Please note that all values here are machine-learned estimates of the indicated method's results, not actual calculations or measurements. Some random noise has been added.

Estimated HSE06 | the Co_i-H_Si complex in zinc-blende SiGe (F-43m, alloy in an ordered configuration) | binding energy of the complex for neutral defects (positive means attraction) | about 2.3 eV
Question: For a defect pair of the carbon vacancy and a substitutional zinc impurity at the silicon site in 3C-carborundum, what is the binding energy (positive if they attract) (between neutral defects) in estimated HSE06? Answer: about 3.7 eV.
The short answer is that the estimated r2SCAN dopant segregation energy (positive if the dopant prefers the semiconductor interior to every interface site) for one Li atom in an interstitial position where Be meets SiGe(100) (remark: an idealized interface) is -1.12 eV.
Based on estimated r2SCAN, the segregation energy for N on the Ge sublattice at the plane of contact between W (bcc) and Ge(100) (remark: an idealized interface) is estimated at -2.78 eV.
Method: estimated r2SCAN; property: relaxed film-substrate work of separation; structure: Tl(0001)/polar orthorhombic hafnia-type HfO2(210) with C impurities at 3.5e14 cm⁻² between film and substrate (remark: not checked against measurements); value: about 0.3 J m⁻².
The estimated r2SCAN data give the dopant segregation energy (positive if the dopant prefers the semiconductor interior to every interface site) for the TiC (rock salt)/Ge(111) heterointerface hosting W at an interstitial site (remark: an idealized interface) as -3.60 eV.
Turning to H on O's site next to Mn on In's site in InGaZnO4 (P2/m, an ordered alloy), the estimated HSE06 binding energy of the complex (neutral defects, energy released on pairing) amounts to -0.1 eV.
Estimated pair binding energy (neutral defects, positive means attraction) for a La–Cr defect pair (La_Ge–Cr_i) in zincblende Si0.5Ge0.5 (F-43m, an ordered alloy) (estimated HSE06): 1.9 eV.
For the binding energy of the added interstitial for interstitial Ta held at a single Bi2V defect in Ge (remark: all defects neutral), the estimated HSE06 value is 1.95 eV.
Next is the Sn-vacancy pair (Sn$_\text{In}$–Vac$_\text{P}$) in zinc-blende InP (F-43m), where estimated HSE06 puts the binding energy (positive if they attract) (between neutral defects) at about 1.1 eV.
When Ta(110)/HfC(001) with 13.1 atoms/nm² of C between film and substrate (remark: this method has passed no lab check, and failed one on pairs that react) is treated with estimated r2SCAN+rVV10, the work of adhesion (energy per area to part the interface into relaxed surfaces, leaving the impurity where the energy is lower) is 2.46 J m⁻².
For a pair made of the Cu interstitial and a vacancy on the Be sublattice in bromellite (BeO), the binding energy (positive if they attract) (between neutral defects) expected from estimated HSE06 is 11.3 eV.
With the estimated HSE06 functional, the binding energy (neutral pair from neutral constituents, isolated defects minus complex) for Co on In's site next to Sb on In's site in CuAu-I ordered InGaAs2 (P-4m2, an ordered alloy) works out to 0.8 eV.
Q: What is the estimated HSE06 binding energy for neutral defects (positive means attraction) for a defect pair of a F-for-O substitution and a Mo-for-Be substitution (F_O–Mo_Be) in bromellite (BeO)? A: about 1.2 eV.
